Approximate values from a learned model for materials that may not exist.

We ran ML-r²SCAN+rVV10 with HSE06 band edges on R-3m Th3N4(0001) on P-3m1 SrMg2Bi2(0001) and found that its valence offset (film less substrate) is -1.50 eV.
We ran ML-r²SCAN on monoclinic AgZr2Si2F8 in #9 (300 K) and found that its isotopically pure lattice thermal conductivity is 1.74 W/(m K).
We ran ML-r²SCAN on a W3Mo electrode on HfSiO4 (remark: a learned potential made the glass; this method failed a lab check) and found that its effective work function is 4.19 eV.
When Ge14Sb4Se82 glass is calculated with ML-r²SCAN+rVV10 (remark: a learned potential made the glass), the Young's modulus is 13.0 GPa.
We ran ML-r²SCAN and HSE06 on tetragonal Ca2Ga2O3S2 in #139 and found that its electronic permittivity is 4.30.
When trigonal Y2Ti15Mn2In6O38 in #147 is calculated with ML-PBEsol+U, the static dielectric constant is 37.4.
When Gd(Cd) in rhombohedral CdMn4Se5 in #160 (in the growth regime where the defect forms most readily) is calculated with ML-r²SCAN with HSE06 band edges (remark: further charges may be stable), the formation energy with Fermi level in mid gap is 0.87 eV.
When orthorhombic Tl2AgNbSe4 in #70 is calculated with ML-r²SCAN+rVV10, the electron effective mass is 1.32 m_e.